Estimates for ideal, clean interfaces

ML-predicted r2SCAN+rVV10 predicts that P-6m2 TaN (11-20) on a P63mc ZnS (0001)A substrate (remark: this method failed a lab check: work of separation) has a work of separation of 1.65 J/m².

ML-predicted r2SCAN+rVV10 predicts that P63/mmc Be(10-11) on P63/mmc Pt2B(10-10) has a work of separation of 3.77 J/m².

ML-predicted r2SCAN+rVV10 gives P63mc ZnS (10-10) on a P4/nmm Bi2OS2 (001) substrate a work of separation of 0.51 J/m².

ML-predicted r2SCAN+rVV10 predicts that Fm-3m Cu (111) on a R-3 ZnSnF6 (01-12) substrate (remark: this method failed a lab check: work of separation) has a work of separation of 0.44 J/m².

ML-predicted r2SCAN+rVV10 gives P-62m Pd2Si(11-21) on Pm-3m PrHg(111) a work of separation of 2.47 J/m².

ML-predicted r2SCAN+rVV10 gives C2/c CaAl4O7(100) on P-421m BaTe3(100) a work of separation of 0.32 J/m².

ML-predicted r2SCAN+rVV10 predicts that Im-3m Cr (111) on a P63/mmc Co (0001) substrate has a work of separation of 4.29 J/m².

ML-predicted r2SCAN+rVV10 predicts that the Ce (001)/Ti2N (110) interface (remark: this method has passed no lab check, and failed one on pairs that react) has a work of separation of 2.8 J/m².

ML-predicted r2SCAN+rVV10 predicts that Pm-3m Ti3AlN (110) on a P6/mmm SrPd5 (10-10) substrate has a work of separation of 5.5 J/m².

ML-predicted r2SCAN+rVV10 predicts that Fm-3m PtIn2(110) on Imma BaAg2(112) has a work of separation of 1.6 J/m².

ML-predicted r2SCAN+rVV10 gives P21/c Co2Al9(001) on R-3m RbNdO2(0001) (remark: this method failed a lab check: work of separation) a work of separation of 0.39 J/m².

ML-predicted r2SCAN+rVV10 gives C2/m Sc2Si2O7 (010) on a P63mc ZnO (0001)A substrate a work of separation of 1.82 J/m².